# Estimates from a network trained on simulations for materials that may not exist (not first-principles results)

When MgSe2 [No. 166] (at 300 K) is calculated with ML-r2SCAN meta-GGA, the isotopically pure lattice thermal conductivity is 6.4 W/(m K).
We ran ML-r2SCAN meta-GGA on FeHf7Zr8O32 [No. 121] and found that its mean lattice thermal conductivity with one isotope of each element at 300 K by the Boltzmann equation in r2SCAN is 1.97 W/(m K).
When AgLaTe2 [No. 12] is calculated with ML-r2SCAN meta-GGA, the mean lattice thermal conductivity with one isotope of each element at 300 K by the Boltzmann equation in r2SCAN is 0.98 W/(m K).
When La3CoO6 [No. 36] (temperature: 300) is calculated with ML-r2SCAN meta-GGA, the mean lattice thermal conductivity with one isotope of each element at 300 K by the Boltzmann equation in r2SCAN is 2.60 W/(m K).
We ran ML-r2SCAN meta-GGA on SrAu2O4 [Fd-3m] and found that its mean lattice thermal conductivity with one isotope of each element at 300 K by the Boltzmann equation in r2SCAN is 9.5 W/(m K).
When Rb2InAlSn4 [No. 4] (at 300 K) is calculated with ML-r2SCAN+rVV10, the isotopically pure lattice thermal conductivity is 0.99 W/(m K).
When MnPS2Br [No. 12] (at 300 K) is calculated with ML-r2SCAN+rVV10, the isotopically pure lattice thermal conductivity is 2.33 W/(m K).
We ran ML-r2SCAN meta-GGA on BaSrP2O7 [Pnma] (at 300 K) and found that its isotopically pure lattice thermal conductivity is 1.16 W/(m K).